Estimates for ideal, clean interfaces

film of monoclinic As$_{2}$S$_{3}$(010) on rhombohedral Sb$_{2}$Te$_{3}$(0001)
functional: ML-r2SCAN+rVV10
work of separation: 0.25 J/m²

NiGe(210)/Ca(001) interface
functional: ML-r2SCAN+rVV10
remark: this method has passed no lab check, and failed one on pairs that react
work of separation: 2.25 J/m²

film of cubic AlSb(110) on SnSe(010) [Cmcm]
functional: ML-r2SCAN+rVV10
work of separation: 0.43 J/m²

β-silicon nitride-type Si$_{3}$N$_{4}$(10$\bar{1}$0)/Be(0001) interface
functional: ML-r2SCAN+rVV10
remark: this method failed its lab check
work of separation: 2.07 J/m²

Ta-ended ε-TaN-type TaN(0001)/Ga(010) interface
functional: ML-r2SCAN+rVV10
remark: this method has passed no lab check, and failed one on pairs that react
work of separation: 4.15 J/m²

film of tetragonal ZnGeP$_{2}$(110) on orthorhombic CaTiO$_{3}$(001)
functional: ML-r2SCAN+rVV10
work of separation: 1.04 J/m²

film of rhombohedral PdCoO$_{2}$(0001) on cubic CuS$_{2}$(100)
functional: ML-r2SCAN+rVV10
work of separation: 3.15 J/m²

film of rhombohedral PtCoO$_{2}$(0001) on cubic V$_{3}$Ge(100)
functional: ML-r2SCAN+rVV10
work of separation: 6.08 J/m²